RbTlZn3O4 (Cm)
functional: ML-TASK
predicted bandgap energy: 3.15 eV

Fm$\bar{3}$m ZrB$_{12}$ (111)/Pnna BiTaO$_4$ (010) contact
functional: ML-r2SCAN+rVV10 with HSE06 band edges
remark: this method failed a lab check
Schottky barrier height for electrons: 1.80 eV

a-Te$_{82}$P$_{10}$Se$_8$
functional: ML-r2SCAN+D3
remark: a learned potential made the glass
formation energy: 0.11 eV/atom

Mg$_8$Nb$_7$VO$_{28}$ (#33)
functional: ML-hybrid DFT (HSE06)
predicted bandgap energy: 4.52 eV

interface of KNb$_{0.75}$Ta$_{0.25}$O$_3$ with CaTiO$_3$ on SrTiO$_3$(001)
functional: an ML model of a dielectric-dependent hybrid + spin-orbit coupling
remark: this method failed a lab check
band offset VBM(first layer) − VBM(second layer): -0.11 eV

C$_{16}$H$_{15}$F$_3$N$_2$S (#2)
functional: ML-r2SCAN+rVV10
electron effective mass: 6.9 m_e

AlAsO$_4$ (#20), temp. 300 K
functional: ML-DFT (r2SCAN)
isotopically pure lattice thermal conductivity: 3.9 W/mK

Bi solute in Cu at 450 K
functional: ML-DFT (r2SCAN)
free energy of grain boundary segregation: -1.05 eV

Tl (0001)/ML SnS
functional: ML-r2SCAN+rVV10 with HSE06 band edges
remark: this method failed a lab check
Schottky barrier height for electrons: 0.63 eV

TaN (100)/ML PdSe$_2$
functional: ML-r2SCAN+rVV10 with HSE06 band edges
remark: this method failed a lab check
Schottky barrier height for electrons: 0.98 eV

LuVO$_4$ (#15), vanadium antisite on the Lu site
functional: ML-hybrid DFT (HSE06)
remark: further charges may be stable
E(0/1-) - E$_{VBM}$: 3.41 eV

MgIn$_2$PtO$_6$ (#146)
functional: ML-DFT (r2SCAN)
remark: without LO-TO splitting
top zone-centre optical mode: 645 1/cm

Ag$_3$Sn deposited on CdTe (001)
functional: ML-DFT (r2SCAN)
areal energy density of the interface: 0.51 J/m²

Be$_3$P$_8$ (#164)
functional: ML-HSE06, on the structure from r2SCAN+D4
high-frequency dielectric constant (HSE06): 9.2

amorphous Ge18Sn12Ta33Se37
functional: ML-DFT (r2SCAN)
remark: a learned potential made the glass
low-frequency dielectric constant: 20.9

Na2WS4 (Pnma), at 300 K
functional: ML-r2SCAN+rVV10
isotopically pure lattice thermal conductivity: 0.84 W/mK